- non-crystalline Zr₀.₄₅La₀.₃₃Al₀.₂₂O₁.₇₂₅: ML-r²SCAN+rVV10 (remark: a learned potential made the glass) mass density (ρ) 5.37 g/cm3